formula  space group  system  theory  remark  result
Sr16Zn12InGe3  Amm2  -  ML-PBEsol with spin–orbit coupling  -  phonon-limited resistivity at 300 K 140 μΩ cm
Hf2Zr4Ag6N3  Cmmm  -  ML-DFT-r2SCAN  -  phonon-limited resistivity at 300 K 32.3 μΩ cm
Y3Cu3Sb4  I-43d  -  ML-r2SCAN, quasi-harmonic to first order  -  mean linear thermal expansion at 300 K by r2SCAN 13.9 10⁻⁶/K
H10Si90 glass (mass density 2.113 g cm⁻³)  -  -  ML-r2SCAN+rVV10  a learned potential made the glass  formation energy 0.26 eV/atom
Hf2SnN4  Imma  -  ML-DFT-r2SCAN  -  hole mass 0.88 m_e
Ta2Mn2NbCo3  P2  -  ML-DFT-r2SCAN  -  formation energy -0.10 eV per atom
Yb2Al3Si2  C2/m  (001) surface  ML-DFT-r2SCAN  -  work function 3.83 eV
La2RhZn7  P-4m2  -  ML-DFT-r2SCAN  -  predicted band gap 0.00 eV
Al2(GeN2)3  R-3c  N on Al's site  ML-DD-RSH-CAM  further charges may be stable  transition level above valence band (+1/0) 1.91 eV
CaCdRuO5  C2  -  ML-DFT-r2SCAN  -  bulk modulus 88 GPa
a-Tb0.7Ti0.3O1.2N0.3 deposited on 4H-SiC  -  -  ML-r2SCAN with hybrid band edges  a learned potential made the glass; this method failed a lab check; 4f levels left out  electron barrier -0.17 eV
behoite (Be(OH)2)  -  (0 0 1) facet  ML-r2SCAN+rVV10  -  ionization energy 6.98 eV
a-Al2O3/FeRu interface, with 2 interfacial O atoms per nm²  -  -  ML-DFT-r2SCAN  a learned potential made the glass  unrelaxed work of separation 1.70 J/m²
Ge24As20Te41Se15 glass (at.%)  -  -  ML-DFT-r2SCAN  a learned potential made the glass  static dielectric constant 18.8
Cs2Ho2InSb3Se10  P-1  -  ML-r2SCAN+rVV10  without LO-TO splitting  highest zone-center phonon 228 cm⁻¹
a-HfO2/Mn3Co interface  -  -  ML-DFT-r2SCAN  a learned potential made the glass  unrelaxed work of separation 2.70 J/m²